## film of rhombohedral bismuth selenide (0001) on tetragonal germanium dioxide (100)
ML-r2SCAN+rVV10 results
remark: this method failed a lab check
work of separation: 0.23 J/m²

## Al2InTlBr8 (space group P1)
ML-r2SCAN+rVV10 results
hole mass: 3.9 m_e

## NbGaO4 (space group C2/m), (Ga_Nb + Nb_Ga) defect complex, charge: 0
ML-r²SCAN results
energy to exchange two nearby atoms: 1.53 eV

## TbNbTi6 (space group Pm-3)
ML-r²SCAN results
formation energy: 0.14 eV/atom

## amorphous Al0.9Ba0.1O1.45 on 4H-SiC
ML-r2SCAN with hybrid band edges results
remark: a learned potential made the glass; this method failed a lab check
electron barrier: 0.97 eV

## Al7NaON7H (space group C2/m)
ML-HSE results
electronic permittivity: 3.65

## film of full-Heusler Co2FeAl(111) on indium monoselenide (0001) [P6_3/mmc]
ML-r2SCAN+rVV10 results
remark: this method failed a lab check
work of separation: 1.51 J/m²

## NiSrB4 (space group Pbam)
ML-r²SCAN results
formation energy: -0.25 eV/atom

## GaMgSc (space group P-62m), (11-20) surface plane
ML-r²SCAN results
surface energy: 1.32 J/m2

## Ir2TbGe2 (space group P4/nmm)
ML-r²SCAN results
plasma frequency: 4.04 eV

## BaCa2P2O8 (space group P2_1/c), O vacancy
ML-DD-RSH-CAM results
remark: further charges may be stable
transition level above valence band (+1/0): 4.57 eV

## melt-quenched amorphous silicon yttrium titanium oxynitride (Y/(Si+Y+Ti) = 0.21, Ti/(Si+Y+Ti) = 0.12, N/(N+O) = 0.32)
ML-r²SCAN results
remark: a learned potential made the glass
formation energy: -2.47 eV/atom

## WMg3O6 (space group R-3), substitutional Ga impurity at the Mg site
ML-HSE results
remark: further charges may be stable
transition level above valence band (+1/0): 3.86 eV

## IrAg2NaF6 (space group P2_1/c)
ML-r²SCAN results
electron effective mass: 0.57 m_e

## hafnium silicate/Y3Re interface
ML-r²SCAN results
remark: a learned potential made the glass; this method failed a lab check
effective work function: 3.70 eV

## N6H6Zn2O6 (space group C2/m)
ML-r2SCAN+rVV10 results
formation energy: -0.55 eV/atom